Formula & Symmetry & Functional & F_vib(298 K) [meV/atom] \\
\hline
ordered Sr0.5Ba0.5O2 & C2, no. 5 & ML-r2SCAN & 8 \\
K2TeCl6 & P2_1/c, no. 14 & ML-r2SCAN+rVV10 & -48 \\